We used a machine-learned model to estimate what the named method would give for every value below; these are not calculations or measurements. Some random noise has been added.

The ML-estimated HSE06 data give the pair binding energy (neutral charge states, negative if unbound) for substitutional Ru on the Si site directly beside substitutional Fe on the Si site in SiGe as 0.7 eV.
Note that the ML-estimated r2SCAN segregation energy per dopant atom for an extra Mo atom between lattice sites at the interface that Si(001) forms with Rh2Ge (remark: an idealized interface) is -2.0 eV.
For a system consisting of Si containing O at an interstitial site attached to a vacancy with two P on neighbouring lattice sites (remark: all defects neutral), the ML-estimated HSE06 binding energy of the added interstitial is 2.51 eV.
[ML-estimated HSE06] The association energy (energy released on pairing, with all species neutral) for a complex of Sr at a site normally held by Ge and an extra Pt atom between lattice sites at nearest-neighbour separation in SiGe, ordered as zinc blende (the real alloy is random) is about 3.06 eV.
Method: ML-estimated HSE06; property: binding energy (drop in energy from two distant neutral defects to one neutral pair); structure: the nearest-neighbour pair of an added Ta atom on top of the layer and B substituting for Mo in monolayer MoS2; value: 4.7 eV.
ML-estimated r2SCAN+rVV10 | a layer of Ga(010) on a substrate of MgF2(100) (rutile structure) with B impurities at 1.4e15 cm⁻² sandwiched between them (remark: this method failed a lab check: a work of adhesion's change between two substrates) | relaxed adhesion energy (work per area to split the interface, minimized over which surface keeps the impurity) | 0.34 J/m²
If ML-estimated HSE06 is used for the Nb_Ge substitutional defect immediately neighbouring the Au-on-Ge substitution in quartz-type GeO2, the resulting neutral binding energy (referenced to the two isolated neutral defects, positive if pairing is favoured) is 4.2 eV.
Density functional theory with ML-estimated r2SCAN puts the segregation energy (energy change on moving the dopant from inside the semiconductor to its most stable interface site) for the Al interstitial at the Ge(001) face beneath a layer of WSi2 (MoSi2 type) (remark: an idealized interface) at -2.6 eV.
For the pairing energy (isolated neutral defects minus neutral pair, positive if bound) for the first-neighbour pair formed by a single Bi atom replacing In and As occupying one P site in InP (F-43m), the ML-estimated HSE06 value is 0.10 eV.
For CuAu(101) on tugarinovite-type WO2(100) with 1.2e15 C atoms per square centimetre where the two meet (remark: this method has passed no lab check, and failed one on pairs that react), the relaxed separation work (lower of the values for leaving the impurity on the film or on the substrate) expected from ML-estimated r2SCAN+rVV10 is 1.1 J/m2.
ML-estimated r2SCAN segregation energy (dopant energy at the best interface site minus that inside the semiconductor) for an interstitial Cl atom at the interface of Si(110) with an overlayer of Ir2Si (remark: an idealized interface): about -2.1 eV.
Question: For the 1NN complex of the La-on-Ge substitution with the Fe interstitial in SiGe (F-43m), what is the association energy (energy released on pairing, with all species neutral) in ML-estimated HSE06? Answer: about 2.4 eV.
Q: What is the ML-estimated HSE06 binding energy (neutral pair relative to its separate neutral parts, positive if bound) for one Br atom in place of a host O atom as a nearest neighbour of the W interstitial in wurtzite BeO? A: -1.7 eV.
As for Al(111) deposited over a sheet density of 4.2e14 N atoms per cm² on TaB(101) (CrB structure) (remark: not checked against measurements), the interfacial work of separation with ML-estimated r2SCAN comes out at 2.5 J/m2.
What does ML-estimated r2SCAN+rVV10 give for the work of separation (relaxed separated slabs minus the joined interface, per unit area, with the impurity on its preferred side) of an overlayer of Au(111) on Co-ended FeSi-type CoSi(111) with an amount of H equivalent to 1/2 ML at the buried interface (remark: this method has passed no lab check, and failed one on pairs that react)? 1.8 J/m2.
